Machine-learning estimates for real and hypothetical materials (not simulated directly):

Rb2MgGeTe4 (space group C2/c), Be on Rb's site | ML-HSE06 (remark: further charges may be stable) | transition level above valence band (+1/0) 0.89 eV
Ga2Si2O7 (space group P21/c), Ru on Ga's site | ML-r2SCAN with HSE06 band edges (remark: further charges may be stable) | transition level above valence band (+1/0) 2.74 eV